Machine-learning estimates for possibly hypothetical materials (not calculations):

- Mg2CoIn3S8 (C2/m): ML-r²SCAN (remark: without LO-TO splitting) highest phonon wavenumber at q = 0 (without LO–TO splitting) 375 1/cm
- Ba<sub>3</sub>CaP<sub>2</sub>N<sub>6</sub> (P-3m1, trigonal): ML-r²SCAN directionally averaged lattice thermal conductivity κ<sub>l</sub> at room temperature for a monoisotopic composition (Peierls–Boltzmann equation, r2SCAN) 3.6 W/mK
- Rh (Fm-3m), dilute Mo solute: ML-r²SCAN E<sub>sol</sub> relative to the pure solute element -1.04 eV
- HfTa2V2 (P4/mbm), Hf and Ta on each other's sites, charge: 0: ML-r²SCAN defect formation energy E<sub>form</sub> of a closely spaced antisite pair 0.02 eV